According to ML-r²SCAN+rVV10 with HSE06 band edges, rhombohedral InSe(0001) with a cubic BaMoO₃(111) overlayer (remark: this method failed a lab check) has a Schottky barrier height for electrons of 0.31 eV.
At the ML-r²SCAN+rVV10 with HSE06 band edges level, rhombohedral Bi₂Te₂Se(0001) with a cubic SrTl(110) overlayer (remark: this method failed a lab check) shows a Schottky barrier height for electrons of -0.84 eV.